Estimates for ideal, clean interfaces

With ML-predicted r2SCAN+rVV10, we obtain for hexagonal Tc(10-10) on cubic RhSi(110) an interfacial work of separation of 3.9 J m⁻². With ML-predicted r2SCAN+rVV10, we obtain for I4/mmm ZrH2(101) on Pca21 ZrO2(100) (remark: this method failed a lab check: work of separation) an interfacial work of separation of 1.6 J m⁻². Calculations on the Ni2B(101)–CuPd(110) interface with ML-predicted r2SCAN+rVV10 (remark: this method has passed no lab check, and failed one on pairs that react) yield an interfacial work of separation of 3.8 J m⁻². Calculations on hcp Tl(0001) on orthorhombic Ti3B4(001) with ML-predicted r2SCAN+rVV10 yield an interfacial work of separation of 1.9 J m⁻².